Approximate values from a learned model for known or invented materials (not calculations):

ML-DFT (r2SCAN) run on Li2GeSe3 [Imm2, orthorhombic], neutral Vac_Se, under selenium-rich conditions finished: defect formation energy = 1.14 eV
ML-r²SCAN+rVV10 run on CsTlAt4 [I4mm, tetragonal], neutral Vac_Tl, under thallium-rich conditions finished: defect formation energy = 1.87 eV
ML-r²SCAN+U run on Sr2LaGe3O9 [Cmmm, orthorhombic], neutral Vac_Sr, under strontium-rich conditions finished: defect formation energy = 4.22 eV
ML-r²SCAN+rVV10 run on CuGa3Se5 [C222, orthorhombic], neutral Vac_Ga, under gallium-rich conditions finished: defect formation energy = 2.70 eV